Predictions of a model fitted to DFT for known or invented materials (not simulated directly).

Task: estimate the ML-HSE06 hybrid DFT result for monoclinic K2MnSi6Se11S3 [C2/m].
Answer: predicted band gap 2.84 eV

Task: estimate the ML-r2SCAN+rVV10 result for orthorhombic CsFeSe2 [Immm] (remark: without LO-TO splitting).
Answer: highest zone-center phonon frequency 304 cm-1

Q: What does ML-HSE06 + spin-orbit coupling give for a Ga0.4375Al0.5625N/ZnO heterostructure grown on Cd0.24Zn0.76O(10−10) (remark: this method failed a lab check)?
A: The hole barrier from the first layer into the second is -0.20 eV.

Q: What does ML-r2SCAN meta-GGA give for monoclinic TaTi21NbSi11Ir2 [P2_1/m]?
A: The predicted band gap is 0.00 eV.

Task: estimate the ML-DFT (PBEsol) result for hexagonal In3GeN2 [P6_3/mmc].
Answer: bulk modulus 96 GPa

Q: What does ML-r2SCAN meta-GGA give for orthorhombic RuIrSn8 [C222]?
A: The formation energy is -0.07 eV/atom.

Q: What does ML-r2SCAN meta-GGA give for the rhombohedral Mo15MnC15Tc(02-21) surface [R-3m]?
A: The surface energy is 3.07 J/m2.

Task: estimate the ML-HSE06 + spin-orbit coupling result for a Ga0.0625In0.9375As/Ga0.25In0.75P heterostructure grown on In0.375Al0.625As(001) (remark: this method failed a lab check).
Answer: electron barrier from the first layer into the second 0.55 eV

Task: estimate the ML-r2SCAN meta-GGA result for LaSm3Al44CoMo3 [P3m1].
Answer: formation energy -0.23 eV/atom

Task: estimate the ML-r2SCAN+rVV10 with HSE06 band edges result for LaS (100)/P2O5 (100) (remark: this method failed a lab check).
Answer: electron barrier 0.68 eV

Q: What does ML-r2SCAN+rVV10 give for amorphous tantalum hafnium silicon oxide (Hf/(Ta+Hf+Si) = 0.33, Si/(Ta+Hf+Si) = 0.22) (remark: a learned potential made the glass)?
A: The Young's modulus is 93 GPa.

Q: What does ML-r2SCAN meta-GGA give for Ca4Mg3Sc2Si4Rh10 [Cc]?
A: The phonon-limited resistivity at 300 K is 36.0 μΩ cm.

Task: estimate the ML-r2SCAN+rVV10 result for InTiPSe5 [C2/m].
Answer: formation energy -0.62 eV/atom

Q: What does an ML model of the study of a defect (r2SCAN, against HSE06's band edges) give for strontium replacing rubidium in trigonal Rb3AgO [P-3m1] (remark: further charges may be stable)?
A: The defect's formation energy in mid-gap, under the growth that favours it is 0.54 eV.

Task: estimate the ML-r2SCAN meta-GGA result for hexagonal Hf3Ga8Co9Cu22 [P6_3/mcm].
Answer: plasma frequency 2.59 eV

Q: What does ML-r2SCAN+rVV10 give for the (11-20) surface of Th3Sb3P [R3c]?
A: The ionization energy is 4.51 eV.

Task: estimate the ML model of the study of adsorption in HSE06 (starting from r2SCAN's structures) result for the tetragonal LiZn3(112) surface [I4/mmm].
Answer: adsorption energy of S by HSE06 -1.18 eV

Q: What does an ML model of a dielectric-dependent hybrid + spin-orbit coupling give for a Sr0.5Ba0.5HfO3/SrZrO3 heterostructure grown on Y0.5Bi0.5Sc0.25Lu0.75O3(001) (remark: this method failed a lab check)?
A: The hole barrier from the first layer into the second is 0.03 eV.

Task: estimate the ML-r2SCAN meta-GGA result for tetragonal Al4Zn5Cu8Ag [P4/mmm].
Answer: predicted band gap 0.00 eV

Task: estimate the ML-r2SCAN with HSE06 band edges result for fluorine replacing oxygen in monoclinic Ba2V2O7 [P2_1/c] (in the growth that favours it most) (remark: further charges may be stable).
Answer: formation energy with Fermi level in mid gap 0.22 eV

Task: estimate the ML-r2SCAN meta-GGA result for amorphous Sb81Y19 oxynitride with 28% N (remark: a learned potential made the glass).
Answer: formation energy -1.57 eV/atom

Task: estimate the ML-r2SCAN+rVV10 result for BaO (100)/SrAl4O7 (11-1) (remark: this method failed a lab check).
Answer: work of separation 1.64 J/m²

Task: estimate the ML-r2SCAN+rVV10 result for the V (110)/SiO2 (110) (rutile type) interface (remark: this method failed a lab check).
Answer: work of separation 2.18 J/m²

Q: What does ML-r2SCAN+rVV10 give for TiGe2 (010)/NiSb2 (010) (remark: this method failed a lab check)?
A: The work of separation is 1.48 J/m².

Q: What does ML-r2SCAN meta-GGA give for the tetragonal Co2Mn(110) surface [I4/mmm]?
A: The work function is 4.66 eV.

Task: estimate the ML model of the study of a defect (r2SCAN, against HSE06's band edges) result for interstitial Ni in SrSnO3 [C2/c] (remark: further charges may be stable).
Answer: defect's formation energy in mid-gap, under the growth that favours it 0.58 eV

Task: estimate the ML-r2SCAN meta-GGA result for the tetragonal Sc3Rh2Sb3(001) surface [I4/mmm].
Answer: surface energy 0.47 J/m2

Task: estimate the ML-HSE06 hybrid DFT result for the (001) surface of Ba2NiWO6 [I4/mmm] (from the bulk band edges).
Answer: ionization energy 4.66 eV

Task: estimate the ML-HSE06 hybrid DFT result for the hydrogen interstitial in hexagonal W7MoSe16 [P-6m2] (remark: further charges may be stable).
Answer: transition level above valence band (+1/0) 1.16 eV

Q: What does ML-r2SCAN meta-GGA give for amorphous Hf67W22La6Ta5 oxide (remark: a learned potential made the glass)?
A: The static dielectric constant is 16.8.

Q: What does an ML model of a dielectric-dependent hybrid + spin-orbit coupling give for an AgTaO3/SrHfO3 heterostructure grown on SrTiO3(001) (remark: this method failed a lab check)?
A: The hole barrier from the first layer into the second is 1.03 eV.

Q: What does ML-RPBE give for the orthorhombic BaRh2Sn(102) surface [Pmmn]?
A: The adsorption energy of OH by RPBE is -0.79 eV.